A fitted model's guesses for known or invented materials (not first-principles results).

1. Ca3As2S6 (P-1), S-on-Ca antisite (S_Ca): ML-r²SCAN with HSE06 band edges (remark: further charges may be stable) transition level above valence band (+1/0) 0.66 eV
2. MoCa3O6 (R-3), native Ca interstitial (Ca_i): ML-r²SCAN with HSE06 band edges (remark: further charges may be stable) transition level above valence band (+1/0) 3.50 eV
3. BeHg4Te5 (I-4), native Hg interstitial (Hg_i): ML-HSE (remark: further charges may be stable) transition level above valence band (+1/0) 0.68 eV
4. SnBa2 (Pnma), Gd incorporated on the Ba sublattice (Gd_Ba): ML-r²SCAN with HSE06 band edges (remark: further charges may be stable; 4f levels left out) transition level above valence band (+1/0) 0.32 eV
5. B3AlN4 (P-43m), vacant N site (Va_N): ML-r²SCAN with HSE06 band edges (remark: further charges may be stable) transition level above valence band (+1/0) 4.32 eV
6. CuCaSF (P4/nmm), vanadium incorporated on the Cu sublattice: ML-HSE (remark: further charges may be stable) transition level above valence band (+1/0) 1.76 eV
7. BeZn3Se4 (I-42m), Zn-on-Se antisite (Zn_Se): ML-r²SCAN with HSE06 band edges (remark: further charges may be stable) transition level above valence band (+1/0) 1.64 eV
8. WO3 (Pbcn), C on O's site: ML-r²SCAN with HSE06 band edges (remark: further charges may be stable) transition level above valence band (+1/0) 2.77 eV
9. barium tetratitanate (BaTi4O9) (Pmmn), Cu incorporated on the Ba sublattice (Cu_Ba): ML-HSE (remark: further charges may be stable) transition level above valence band (+1/0) 0.80 eV
10. chalcopyrite BeGeP2, Ge-on-P antisite (Ge_P): ML-DD-RSH-CAM (remark: further charges may be stable) transition level above valence band (+1/0) 0.08 eV
11. calcium scandate (CaSc2O4) (Cmcm), La incorporated on the Ca sublattice (La_Ca): ML-HSE (remark: further charges may be stable) transition level above valence band (+1/0) 4.47 eV
12. Hf4Ag10O13 (P-1), F incorporated on the O sublattice (F_O): ML-HSE (remark: further charges may be stable) transition level above valence band (+1/0) 1.90 eV